These calculated values have been blurred a little, so none is exact

crystal; space group; case; functional; remark; result
alpha-aluminum oxide; -; Ga_Al–V_O complex; approximate DFT-HSE06; some electrons of Ga_Al(-2) may be the host's own; association energy ((Ga_Al–V_O)[-2] formed from Ga_Al[-2] + V_O[0], positive means attraction) 1.88 eV
cubic indium(III) oxide; -; Ge_In–N_O complex; approximate DFT-HSE06; -; association energy (neutral pair from neutral constituents, positive means attraction) 0.9 eV
gallium nitride (GaN); P6₃mc; vacancy-assisted diffusion of substitutional Si on Ga sites, wurtzite, charge state -2; approximate DFT-HSE06; -; Em in the (0 0 1) plane 3.75 eV
IGZO (InGaZnO₄); P2/m; Ga_Zn–W_In complex, alloy with ordered site occupancy; approximate DFT-HSE06; -; association energy ((Ga_Zn–W_In)[+2] formed from Ga_Zn[+1] + W_In[+1], positive means attraction) -0.35 eV